Estimated by a model fitted to DFT

1. InP, 0 state of interstitial He atoms, zinc-blende: surrogate r2SCAN long-range migration barrier 0.87 eV
2. α-GaN, 1NN complex of a vacancy left by a missing Ga atom with one Br atom in place of a host N atom: ML-estimated HSE06 (remark: shallow levels aren't counted) location of ε(+2/+1) above the valence band edge 0.51 eV
3. rock-salt MgO, S_i in charge state -2: estimated r2SCAN migration barrier 1.89 eV
4. low quartz (SiO2), nearest-neighbour pair of substitutional Fe on the Si site and Al occupying one Si site: estimated HSE06 binding energy for Al_Si(0) + Fe_Si(+1) → Al_Si–Fe_Si(+1) 0.57 eV
5. polar orthorhombic HfO2, nearest-neighbour configuration of one Ti atom in place of a host Hf atom and one S atom in place of a host O atom: surrogate HSE06 (remark: shallow levels aren't counted) transition level for +6/+4 relative to the VBM 0.93 eV
6. silicon, nearest-neighbor pair of a Li atom at an interstitial site and an extra, interstitial Cu atom: ML-predicted HSE06 pair binding energy at total charge +2 -0.23 eV
7. wurtzite ZnO [P63mc], nearest-neighbour configuration of one Si atom in place of a host O atom and As on the O sublattice: estimated HSE06 binding energy (attraction positive) for As_O(+1) + Si_O(0) → As_O–Si_O(+1) 1.99 eV
8. 2H-WSe2 [P63/mmc], single Cr interstitial immediately neighbouring one Cr atom in an interstitial position: ML-estimated HSE06 binding energy of the complex formed via Cr_i(+1) + Cr_i(+1) → Cr_i–Cr_i(+2) 0.44 eV
9. beta-Si3N4, substitutional Fe on the Si site in the first coordination shell of interstitial Li: estimated HSE06 (remark: shallow levels aren't counted) transition level below conduction band (-1/-3) 0.07 eV
10. SiGe, interstitial Ni in the +1 charge state, ordered zinc-blende: ML-estimated r2SCAN migration energy 0.32 eV
11. InGaZnO4 [P2/m], yttrium atom occupying a gallium site beside a barium atom occupying a zinc site, an ordered alloy: ML-predicted HSE06 binding energy of the complex formed via Ba_Zn(0) + Y_Ga(0) → Ba_Zn–Y_Ga(0) 0.13 eV
12. bixbyite In2O3, boron replacing an indium atom paired with a Cu_i interstitial: ML-estimated HSE06 complex binding energy for total charge +1 0.98 eV
13. alpha-Al2O3 [R-3c], Zr occupying one Al site in the first coordination shell of the Fe_Al substitutional defect: ML-predicted HSE06 (remark: shallow levels aren't counted) E(+1/0) − E_VBM 3.43 eV
14. 2H-MoS2 [P63/mmc], complex of a N_S substitution and Sc replacing a Mo atom: surrogate HSE06 binding energy (positive if they attract) (Fermi level at the conduction band's bottom) -0.69 eV
15. 3C-SiC, complex of S in place of one Si atom and a N interstitial: ML-HSE06 binding energy for all-neutral constituents 2.12 eV
16. monoclinic ZrO2, Ga on Zr's site next to interstitial O: ML-predicted HSE06 energy released by the reaction Ga_Zr(-1) + O_i(+2) → Ga_Zr–O_i(+1) 1.36 eV